Q: What does ML-r2SCAN shifted to the HSE06 gap give for rhombohedral PuS8Th3 in R-3m, no. 166?
A: The zero-frequency electronic birefringence Δn(0) is 0.116.

Q: What does ML-r2SCAN+rVV10 shifted to the HSE06 gap give for KLaSeS in R3m?
A: The zero-frequency electronic birefringence Δn(0) is 0.117.

Q: What does ML-r2SCAN+U shifted to the HSE06 gap give for monoclinic BiK2Ni4O11Tl in C2, no. 5?
A: The zero-frequency electronic birefringence Δn(0) is 0.31.

Q: What does ML-r2SCAN+U shifted to the HSE06 gap give for FrRb2NiMoF9 in P21?
A: The zero-frequency electronic birefringence Δn(0) is 0.0154.

Task: estimate the ML-r2SCAN shifted to the HSE06 gap result for orthorhombic O8P2PrTm in C222_1, no. 20.
Answer: zero-frequency electronic birefringence Δn(0) 0.056

Task: estimate the ML-r2SCAN+U shifted to the HSE06 gap result for Ca4CrO8 in C2/m.
Answer: zero-frequency electronic birefringence Δn(0) 0.28

Q: What does ML-r2SCAN+rVV10 shifted to the HSE06 gap give for monoclinic Br6Ga2Pa in P2_1/c, no. 14?
A: The zero-frequency electronic birefringence Δn(0) is 0.0212.

Q: What does ML-r2SCAN shifted to the HSE06 gap+SOC give for K2PbSe2O8 in Cmm2?
A: The zero-frequency electronic birefringence Δn(0) is 0.0260.

Q: What does ML-r2SCAN+rVV10 shifted to the HSE06 gap give for rhombohedral Ag3InRb2Se4 in R-3m, no. 166?
A: The zero-frequency electronic birefringence Δn(0) is 0.195.

Task: estimate the ML-r2SCAN shifted to the HSE06 gap result for monoclinic AlNbO4 (aluminum niobate) in C2/m, no. 12.
Answer: zero-frequency electronic birefringence Δn(0) 0.080

Task: estimate the ML-r2SCAN shifted to the HSE06 gap result for monoclinic CsEuO8W2 in C2/c, no. 15.
Answer: zero-frequency electronic birefringence Δn(0) 0.043

Q: What does ML-r2SCAN shifted to the HSE06 gap give for monoclinic AcBrN2O in P2_1/m, no. 11?
A: The zero-frequency electronic birefringence Δn(0) is 0.206.

Task: estimate the ML-r2SCAN shifted to the HSE06 gap result for orthorhombic AlGeO4Rb in Pna2_1, no. 33.
Answer: zero-frequency electronic birefringence Δn(0) 0.0068

Q: What does ML-r2SCAN shifted to the HSE06 gap+SOC give for trigonal Br6KScSn in P-31c, no. 163?
A: The zero-frequency electronic birefringence Δn(0) is 0.089.

Q: What does ML-r2SCAN shifted to the HSE06 gap give for rhombohedral CsO2Tl in R-3m, no. 166?
A: The zero-frequency electronic birefringence Δn(0) is 0.109.

Q: What does ML-r2SCAN+rVV10 shifted to the HSE06 gap give for monoclinic AuPSSe2Tl in C2/m, no. 12?
A: The zero-frequency electronic birefringence Δn(0) is 0.105.